Surrogate-model predictions

The 1NN complex of Cl on the Si sublattice with interstitial F in zinc-blende SiC was studied in surrogate HSE06, where its reaction energy gain for Cl_Si(+2) + F_i(-1) → Cl_Si–F_i(+1) equals 2.19 eV.

Within ML-HSE06, a complex of lithium in place of one aluminum atom and manganese on the aluminum site in wurtzite AlN is found to have a binding energy (positive if they attract) (Li_Al(-2) + Mn_Al(0) → Li_Al–Mn_Al(-2)) of 0.35 eV.

Mn on the Si sublattice paired with Si substituting for N at nearest-neighbour distance in β-Si3N4 was studied in ML-estimated HSE06, where its binding energy (positive if they attract) (Fermi level at the conduction band's bottom) equals -0.28 eV.

Within surrogate HSE06, Sb on the Mg site next to a Mn interstitial in rock-salt MgO is found to have a stabilization energy of the pair in Sb_Mg(+3) + Mn_i(+3) → Sb_Mg–Mn_i(+6) of -2.99 eV.